Machine-learning estimates, not calculations

compound, symmetry, system, functional, result
c-In₂O₃, -, defect pair of a Ca substitutional on In and a Li substitutional on In (Ca_In–Li_In), surrogate HSE, E_b (> 0 is attractive) for (Ca_In–Li_In)⁺¹ from Ca_In⁰ + Li_In⁺¹ 1.4 eV
molybdenite (MoS₂), P6₃/mmc, defect pair of a Cl substitutional on S and a Na substitutional on Mo (Cl_S–Na_Mo), surrogate HSE, E_b (> 0 is attractive) for neutral defects 2.4 eV
corundum (Al₂O₃), -, defect pair of a vacancy on the O sublattice and Cr in an interstitial position (V_O–Crᵢ), ML-HSE, E_b (> 0 is attractive) for (V_O–Crᵢ)⁺³ from V_O⁺¹ + Crᵢ⁺² 0.3 eV
h-BN, -, defect pair of a B-on-N antisite defect and Cl in an interstitial position (B_N–Clᵢ), surrogate HSE, E_b (> 0 is attractive) for (B_N–Clᵢ)⁻¹ from B_N⁻¹ + Clᵢ⁰ 3.4 eV
w-AlN, -, defect pair of an As substitutional on N and a Zn substitutional on Al (As_N–Zn_Al), ML-predicted HSE, E_b (> 0 is attractive) for (As_N–Zn_Al)⁺⁴ from As_N⁺³ + Zn_Al⁺¹ 2.72 eV
monoclinic HfO2, P21/c, Fe on Hf's site next to N on O's site, ML-HSE, E_b (> 0 is attractive) for (Fe_Hf–N_O)⁻¹ from Fe_Hf⁻¹ + N_O⁰ 0.53 eV
ZnGaInO₄, P2/m, "defect pair of a K substitutional on In and a W substitutional on In (K_In–W_In), alloy with ordered site occupancy", ML-predicted HSE, E_b (> 0 is attractive) for Fermi level at the conduction band minimum 1.17 eV
wurtzite GaN, P6₃mc, defect pair of a C substitutional on Ga and Fe in an interstitial position (C_Ga–Feᵢ), ML-HSE, E_b (> 0 is attractive) for neutral defects 1.57 eV
4H-SiC, -, defect pair of a Co substitutional on Si and F in an interstitial position (Co_Si–Fᵢ), ML-estimated HSE, E_b (> 0 is attractive) for (Co_Si–Fᵢ)⁺² from Co_Si⁺¹ + Fᵢ⁺¹ 0.49 eV
quartz (SiO₂), P3₂21, defect pair of a Mg substitutional on Si and Cu in an interstitial position (Mg_Si–Cuᵢ), surrogate HSE, E_b (> 0 is attractive) for neutral defects 7.02 eV
zincite (ZnO), -, defect pair of an Al substitutional on Zn and Fe in an interstitial position (Al_Zn–Feᵢ), ML-estimated HSE, E_b (> 0 is attractive) for (Al_Zn–Feᵢ)⁺² from Al_Zn⁺¹ + Feᵢ⁺¹ -0.64 eV
MgO, Fm-3m, As on O's site next to Na on Mg's site, surrogate HSE, E_b (> 0 is attractive) for (As_O–Na_Mg)⁺³ from As_O⁺⁴ + Na_Mg⁻¹ 2.37 eV
diamond cubic Si, -, defect pair of substitutional O and Cr in an interstitial position (O_Si–Crᵢ), estimated HSE, E_b (> 0 is attractive) for (O_Si–Crᵢ)⁺¹ from O_Si⁰ + Crᵢ⁺¹ 1.35 eV
ceria (CeO₂), -, defect pair of a Ga substitutional on Ce and a Si substitutional on O (Ga_Ce–Si_O), estimated HSE, E_b (> 0 is attractive) for Fermi level in the middle of the gap 2.91 eV
β-Si₃N₄, -, defect pair of a C substitutional on N and Fe in an interstitial position (C_N–Feᵢ), surrogate HSE, E_b (> 0 is attractive) for neutral defects 2.49 eV
m-ZrO₂, -, defect pair of a Cl substitutional on O and Cr in an interstitial position (Cl_O–Crᵢ), ML-predicted HSE, E_b (> 0 is attractive) for neutral defects 0.64 eV
Si₂N₂O, Cmc2₁, defect pair of a Ga substitutional on Si and a Mg substitutional on Si (Ga_Si–Mg_Si), ML-predicted HSE, E_b (> 0 is attractive) for (Ga_Si–Mg_Si)⁻¹ from Ga_Si⁻¹ + Mg_Si⁰ 0.5 eV
wurtzite BeO, -, defect pair of a C substitutional on O and a Te substitutional on O (C_O–Te_O), ML-estimated HSE, E_b (> 0 is attractive) for neutral defects 1.91 eV
2H-WSe₂, -, defect pair of a Mg substitutional on W and K in an interstitial position (Mg_W–Kᵢ), ML-predicted HSE, E_b (> 0 is attractive) for neutral defects 1.78 eV
hexagonal La₂O₃, -, defect pair of a vacancy on the La sublattice and Cl in an interstitial position (V_La–Clᵢ), ML-HSE, E_b (> 0 is attractive) for (V_La–Clᵢ)⁻² from V_La⁻³ + Clᵢ⁺¹ 1.79 eV
cassiterite (SnO₂), -, defect pair of a Sb substitutional on Sn and a Si substitutional on Sn (Sb_Sn–Si_Sn), ML-HSE, E_b (> 0 is attractive) for (Sb_Sn–Si_Sn)⁺² from Sb_Sn⁺¹ + Si_Sn⁺¹ -0.21 eV
tetragonal SrTiO3, I4/mcm, Y on Ti's site next to interstitial Ni, ML-predicted HSE, E_b (> 0 is attractive) for (Y_Ti–Niᵢ)⁺¹ from Y_Ti⁻¹ + Niᵢ⁺² 0.04 eV
Cu₂O, Pn3̄m, defect pair of a S substitutional on O and H in an interstitial position (S_O–Hᵢ), ML-estimated HSE, E_b (> 0 is attractive) for Fermi level at the valence band maximum 0.13 eV
zinc blende GaP, -, defect pair of a N substitutional on P and an Y substitutional on Ga (N_P–Y_Ga), surrogate HSE, E_b (> 0 is attractive) for (N_P–Y_Ga)⁰ from N_P⁰ + Y_Ga⁰ 0.61 eV